YCrSO₆ (space group P-31c, no. 163) by ML-r²SCAN+U shifted to the HSE06 gap => refractive index n (λ = 589 nm) 1.9